Estimates only: a machine-learned model predicted what each named method would give, and no value below is a calculation or measurement. Some random noise has been added.

With the ML-r2SCAN meta-GGA functional, the dopant segregation energy (best interface site relative to the semiconductor interior, negative if the interface is preferred) for a substitutional As atom at the plane of contact between ScNiSi and Si(111) (remark: an idealized interface) works out to about -1.3 eV.
If ML-r2SCAN meta-GGA is used for one Pt atom in an interstitial position at the buried interface of Cd (hcp)-covered Si(111) (remark: an idealized interface), the resulting segregation energy per atom (most stable interface position minus a position inside the semiconductor) is -2.2 eV.
For a single Nb interstitial where Cd meets SiGe(001) (remark: an idealized interface), the interfacial dopant segregation energy expected from ML-r2SCAN meta-GGA is -0.7 eV.
With exchange and correlation described by ML-r2SCAN meta-GGA, the segregation energy per dopant atom for the Zr₃Cu₄Si₂/Si(110) interface with one Hf atom in an interstitial position (remark: an idealized interface) is -1.10 eV.
If ML-r2SCAN meta-GGA is used for one Al atom in place of a host Ge atom sitting between the Sc film and the Ge(001) surface (remark: an idealized interface), the resulting segregation energy (negative when the best interface site is more stable than a site inside the semiconductor) is -0.84 eV.
As for a single Te atom replacing Si at the buried interface of ZrMo₂ (relaxed from COD 1522745)-covered Si(111) (remark: an idealized interface), the dopant segregation energy (positive if the dopant prefers the semiconductor interior to every interface site) with ML-r2SCAN meta-GGA comes out at -2.2 eV.
For substitutional Te on the Si site sitting between the Mo₃Ge (A15) film and the Si(110) surface (remark: an idealized interface), we find the ML-r2SCAN meta-GGA interfacial dopant segregation energy to be -1.96 eV.
According to ML-r2SCAN meta-GGA, the minimum segregation energy (interface minus semiconductor interior, at the most favourable site) for an interface between YGe (CrB type) and Si(001) containing Li at an interstitial site (remark: an idealized interface) equals -0.1 eV.
[ML-r2SCAN meta-GGA] The interfacial segregation energy (energy at the preferred interface site, taking the semiconductor interior as zero) for a single Cr interstitial at the interface of VSi₂ on Ge(110) (remark: an idealized interface) is -3.1 eV.
According to ML-r2SCAN meta-GGA, the energy of segregation (dopant at the optimal interface site minus dopant in the semiconductor) for an extra Sc atom between lattice sites at the Ir₂Si (Co2Si type)/SiGe(110) interface (remark: an idealized interface) equals -2.8 eV.
In ML-r2SCAN meta-GGA, the interface segregation energy (referenced to the dopant inside the semiconductor, negative if the best interface site attracts it) associated with a-Sn₀.₆Zn₀.₄O₁.₆ on Si(001) with one Cr atom in an interstitial position at the interface (remark: an idealized interface; a learned potential made the glass) is about -0.2 eV.
[ML-r2SCAN meta-GGA] The interfacial segregation energy for interstitial Au at the Si(111) face beneath a layer of Mo₃Si (remark: an idealized interface) is about -1.6 eV.
We report the ML-r2SCAN meta-GGA segregation energy (best interface site versus semiconductor bulk, negative values favour pile-up) for substitutional Ga on the Si site at an interface site in the a-Al₂O₃/Si(001) stack (remark: an idealized interface; a learned potential made the glass) as about -0.4 eV.
The ML-r2SCAN meta-GGA result for the minimum segregation energy (interface minus semiconductor interior, at the most favourable site) of Mn at an interstitial site at the interface of NiP on Si(110) (remark: an idealized interface) is -1.9 eV.
